Machine-learning estimates, not calculations

With ML-predicted r2SCAN+rVV10, we obtain for P6322 Ni3N(0001)/Pmmn Cu3Ge(100) a work of separation of 4 J/m². Calculations on F-43m SiC(110)/R-3c Ga2O3(01-12) with ML-predicted r2SCAN+rVV10 yield a work of separation of 2.79 J/m². With ML-predicted r2SCAN+rVV10, we obtain for Fm-3m PrH2(110)/Pm-3m ThRh3(111) a work of separation of 2.45 J/m². With ML-predicted r2SCAN+rVV10, we obtain for Pm-3m YZn(110) on Pm-3m FeNi3(111) a work of separation of 3.57 J/m². Calculations on Pnma TiB(101)/Immm V3B4(001) with ML-predicted r2SCAN+rVV10 yield a work of separation of 4.77 J/m². With ML-predicted r2SCAN+rVV10, we obtain for P6/mmm TaB2(10-11)/Fm-3m LiH(100) (remark: this method failed a lab check: work of separation) a work of separation of 1.36 J/m². Calculations on R-3m Bi4Se3(0001)/P63/mmc VP(10-10) with ML-predicted r2SCAN+rVV10 yield a work of separation of 0.66 J/m². Calculations on Pnma SrCaGe(100)/Immm CsS(010) with ML-predicted r2SCAN+rVV10 yield a work of separation of 0.51 J/m². With ML-predicted r2SCAN+rVV10, we obtain for Im-3m Ta(100)/I-42d AgAlSe2(101) (remark: this method failed a lab check: work of separation) a work of separation of 2.59 J/m². Calculations on P-3m1 TiTe2(0001)/I4/mmm TiAl3(001) with ML-predicted r2SCAN+rVV10 yield a work of separation of 1.38 J/m². With ML-predicted r2SCAN+rVV10, we obtain for P63/mmc C(0001)/Cmcm CrB(111) a work of separation of 0.24 J/m². Calculations on Pm-3m ZrRu(110)/P6222 NbGe2(10-10) with ML-predicted r2SCAN+rVV10 yield a work of separation of 3.32 J/m².